Formula  Symmetry  Method  Remark  Result
CuSe2/c-BN (001)  -  ML-r²SCAN with HSE06 band edges  this method failed a lab check  n-type barrier height 3.57 eV
EuYGe2O7  C2, monoclinic  ML-HSE06  -  predicted energy gap 3.67 eV
Pnnm PtO2(100) on P63/mmc MoTe2(0001)  -  ML-r²SCAN+rVV10 with HSE06 band edges  -  Ev(PtO2) - Ev(MoTe2) -0.86 eV
Fr2NaPO3F2  Pnma, orthorhombic  ML-r2SCAN  without LO-TO splitting  highest optical phonon frequency at Γ 1129 cm^-1
amorphous Si0.78La0.14Mg0.08Ox  -  ML-HSE06  a learned potential made the glass  predicted electronic band gap taking tail states into account 5.74 eV
amorphous Si0.67Al0.26Ge0.07O1.87  -  ML-r²SCAN with HSE06's shift  a learned potential made the glass; this method failed a lab check  predicted optical band gap Eg from the Tauc plot 5.93 eV
Ar (110)/Sb2Te2Se (0001) interface  -  ML-r²SCAN+rVV10  this method failed a lab check  work of separation (WoS) 0.12 J m-2
Gd2ZnO4 (0 0 1)  C2/m, monoclinic  ML-r2SCAN  -  ionization potential (IP) 6.22 eV
amorphous Lu76As24 oxide  -  ML-r²SCAN+rVV10  a learned potential made the glass  formation energy per atom -3.22 eV atom⁻¹
In3SbSe6  C2/m  ML-r²SCAN and r²SCAN+rVV10  -  optical permittivity ε_opt 10.2
Mn2V2Zn8Co7Sn  P4/mmm, tetragonal  ML-r2SCAN  -  modulus of rigidity 64 GPa
YTi2N3 (2 1 1)  I4/mmm, tetragonal  an ML model of the study of adsorption in HSE06+D4 (starting from r²SCAN's structures)  -  ΔE_ads(CO) at the HSE06-D4 level -1.73 eV